Machine-learning estimates, not calculations

We ran surrogate HSE06 on the Be_Ga-I_O complex in beta-Ga2O3 (C2/m) (remark: shallow levels aren't counted) and found that its transition level below conduction band (+3/+2) is 3.44 eV.